Calculated results with some random noise added

Formula; Space group; Case; Theory; Remark; Result
corundum (aluminium oxide); -; oxygen-site carbon complexed with aluminum-site titanium (C_O–Ti_Al); approximate HSE06; "C_O–Ti_Al(+7) may not be converged; the host may rearrange around C_O–Ti_Al(+7); C_O(+6) may not be converged"; binding energy Eb (C_O•••••• + Ti_Al• → (C_O-Ti_Al)•••••••, energy released on pairing) -2.26 eV
m-hafnium dioxide; -; hafnium-site aluminum complexed with hafnium-site titanium (Al_Hf–Ti_Hf); approximate HSE06; "the host may rearrange around Al_Hf–Ti_Hf(+1); the host may rearrange around Al_Hf(+1)"; binding energy Eb (Al_Hf• + Ti_Hf× → (Al_Hf-Ti_Hf)•, energy released on pairing) 0.13 eV
zinc-blende InP; F-43m; P on In's site next to Sn on In's site; approximate HSE06; -; (3+/2+) triple donor level above the valence band 0.62 eV
4H-carborundum; -; silicon-site gallium complexed with the fluorine interstitial (Ga_Si–F_i); approximate HSE06; -; (0/2−) transition level above the valence band 1.5 eV
α-quartz silicon dioxide; #154; silicon-site tin complexed with interstitial oxygen (Sn_Si–O_i); approximate HSE06; -; binding energy Eb (Sn_Si× + O_i′′ → (Sn_Si-O_i)′′, energy released on pairing) 1.26 eV
BeO; P63mc; S migration by the interstitial mechanism, wurtzite, charge +2; approximate r2SCAN; -; migration barrier Em in the [1 1 0] direction 1.54 eV
β-gallia; -; gallium-site aluminum complexed with gallium-site calcium (Al_Ga–Ca_Ga); approximate HSE06; -; (0/−) acceptor level above the valence band 1.7 eV
hexagonal lanthanum(III) oxide; #164; interstitial hafnium (Hf_i) diffusion, charge state +4; approximate r2SCAN; -; (0 0 1) in-plane migration barrier 1.32 eV
alpha-gallium(III) nitride; -; gallium-site aluminum complexed with gallium-site cadmium (Al_Ga–Cd_Ga); approximate HSE06; -; (0/−) acceptor level above the valence band 0.96 eV
cassiterite (stannic oxide); -; tin-site aluminum complexed with oxygen-site nitrogen (Al_Sn–N_O); approximate HSE06; "Al_Sn–N_O(+3) has rearranged away from the named sites; N_O(+4) may not be converged; the host may rearrange around N_O(+4)"; binding energy Eb (Al_Sn′ + N_O•••• → (Al_Sn-N_O)•••, energy released on pairing) 3.62 eV
CaF2; Fm-3m; Na on Ca's site next to a vacancy of Ca; approximate HSE06; Na_Ca–v_Ca(-3) may not be converged; binding energy Eb (Fermi energy at mid-gap, energy released on pairing) -1.1 eV
β-trisilicon tetranitride; -; silicon-site aluminum complexed with a silicon-on-nitrogen antisite defect (Al_Si–Si_N); approximate HSE06; -; binding energy Eb (Fermi energy at mid-gap, energy released on pairing) -0.1 eV